Compound; Symmetry; System; Method; Remark; Result
rhombohedral HoKTe₂; #166; -; ML-r2SCAN+rVV10 and r2SCAN; -; electron Frohlich coupling 1.54
trigonal CuIn₃Sr₂; #156; -; ML-r2SCAN+rVV10; -; volume 27.7 Å³ per atom
rhombohedral Hf₃NO; #148; -; ML-DFT (r2SCAN); -; reflectance (550 nm) 44.5 %
hexagonal Cl₃O₆Pr₃U; #176; at 300 K; ML-DFT (r2SCAN); -; tunnelling percent of conductivity 20.6
La5In5Ni2Sn2Pd2; P4/mmm; -; ML-DFT (r2SCAN); -; bulk over shear modulus 2.11
tetragonal InPd₂₇Sn₉Tl₃V₈; #123; -; ML-DFT (r2SCAN); -; lead of parallel spins over the best other order -75 meV per magnetic atom
orthorhombic In₂Pd₃Ti; #65; -; ML-DFT (r2SCAN); -; transverse sound speed 2.13 km/s
Mg(0001)/Si-terminated W5Si3-type Mo₅Si₃(110) interface; -; -; ML-r2SCAN+rVV10; this method failed a lab check; contact angle 1 degrees
R-3m Sb2Te3(0001) on P-3m1 SnS2(0001); -; -; ML-r2SCAN+rVV10; -; shortest distance across 3.62 Å
trigonal As₄TaY₉; #164; -; ML-DFT (r2SCAN); -; interband ε2 (0.75 eV) 32.1
tetragonal Ga₂S₂Te; #109; -; ML-r2SCAN+rVV10; -; vibrational free energy (200 K) 12.4 meV/atom
tetragonal Au₄Mg₅V; #123; -; ML-DFT (r2SCAN); -; longitudinal sound speed 3.88 km/s
RaAu2F8; P-1; -; ML-DFT (r2SCAN); -; bulk over shear modulus 2.45
AuWTe2; R-3m; -; ML-DFT (r2SCAN); -; elastic constant (C44) 13.8 GPa
rhombohedral Cs₃HfSe₈Y₃; #166; -; ML-r2SCAN+rVV10; -; hole mass (along c) 7.7 m_e
monoclinic AuSiSr₂; #11; neutral Si-site vacancy (V(Si)), Si-rich; ML-DFT (r2SCAN); -; change of net moment 0.01 μB